Rough figures, taken from calculations and perturbed at random

We ran approximate HSE06 on a complex of substitutional Zr on the Hf sublattice and interstitial Cu in monoclinic HfO2 in P21/c and found that its equilibrium binding energy at the conduction band's bottom is -0.06 eV. When Ar interstitial [0] in SiC (4H) is calculated with approximate r2SCAN (remark: At the highest saddle the closed shell isn't the lowest electronic state), the migration barrier (within the (0 0 1) plane) is 1.91 eV. We ran approximate HSE06 on N at an O site beside Ca on the Zr site in monoclinic ZrO2 (remark: Ca_Zr–N_O(-1) has rearranged away from the named sites; the host may rearrange around Ca_Zr–N_O(-1)) and found that its transition level above valence band (-1/-3) is 2.23 eV.